{"formula": "Ag3Tl2(PO4)3", "sg": "C2/c, No. 15", "xc": "ML-DFT (r2SCAN)", "electron effective mass [m₀]": 0.5}
{"formula": "K2NaBiCl6", "sg": "P2_12_12_1, No. 19", "xc": "ML-r²SCAN+rVV10", "electron effective mass [m₀]": 2.1}
{"formula": "Mg2C4O12·8H2O", "sg": "P-1", "xc": "ML-DFT (r2SCAN)", "electron effective mass [m₀]": 4}
{"formula": "Rb2IrNp3O12", "sg": "P-1, No. 2", "xc": "ML-DFT (r2SCAN)", "electron effective mass [m₀]": 4}